A fitted model's guesses.

We ran ML-r2SCAN+rVV10 on glassy In15Se53Zr32 (remark: a learned potential made the glass) and found that its density is 5.63 g/cm³. We ran ML-r2SCAN+rVV10 on glassy Si0.69Zr0.22B0.09O1.955 (remark: a learned potential made the glass) and found that its density is 2.79 g/cm³. We ran ML-r2SCAN+rVV10 on glassy Ge0.58Si0.25Al0.17O1.915 (remark: a learned potential made the glass) and found that its density is 3.20 g/cm³. When glassy Hf0.58Ta0.22Zn0.2O1.91 is calculated with ML-r2SCAN+rVV10 (remark: a learned potential made the glass), the density is 8.66 g/cm³. We ran ML-r²SCAN on non-crystalline B22Co44Ni13Ta21 (remark: a learned potential made the glass) and found that its density is 11.22 g/cm³. We ran ML-r2SCAN+rVV10 on glassy Zn0.67Si0.17In0.16O1.25 (remark: a learned potential made the glass) and found that its density is 5.19 g/cm³. When glassy Te0.63Al0.29Nb0.08O1.895 is calculated with ML-r2SCAN+rVV10 (remark: a learned potential made the glass), the density is 4.87 g/cm³. We ran ML-r²SCAN on non-crystalline Ca11Mo14W75 (remark: a learned potential made the glass) and found that its density is 14.22 g/cm³. We ran ML-r2SCAN+rVV10 on glassy B0.59Si0.25Y0.16OxNy (N/(N+O) = 0.43) (remark: a learned potential made the glass) and found that its density is 2.87 g/cm³. When non-crystalline Fe4Mo4Sr4Ti88 is calculated with ML-r²SCAN (remark: a learned potential made the glass), the density is 4.79 g/cm³. We ran ML-r²SCAN on non-crystalline Ta0.6Ni0.4 (remark: a learned potential made the glass) and found that its density is 14.58 g/cm³. We ran ML-r2SCAN+rVV10 on glassy In0.73Sn0.17Ga0.1O1.585 (remark: a learned potential made the glass) and found that its density is 6.72 g/cm³. When glassy Al0.71Ti0.23Si0.06OxNy (N/(N+O) = 0.25) is calculated with ML-r2SCAN+rVV10 (remark: a learned potential made the glass), the density is 3.35 g/cm³. We ran ML-r2SCAN+rVV10 on amorphous 35.6Ta2O5-48.5HfO2-15.9La2O3 (mol%) (remark: a learned potential made the glass) and found that its density is 8.02 g/cm³. We ran ML-r²SCAN on non-crystalline B6Co55Si24Y15 (remark: a learned potential made the glass) and found that its density is 6.53 g/cm³. When glassy Si0.42Ba0.36Bi0.22OxNy (N/(N+O) = 0.05) is calculated with ML-r2SCAN+rVV10 (remark: a learned potential made the glass), the density is 5.09 g/cm³.